At the ML-HSE06 + spin-orbit coupling level, In0.6875Ga0.3125As/In0.125Ga0.875As0.75P0.25 on InP(001) (remark: this method failed a lab check) shows a valence band offset Ev(In0.6875Ga0.3125As) − Ev(In0.125Ga0.875As0.75P0.25) of 0.0 eV.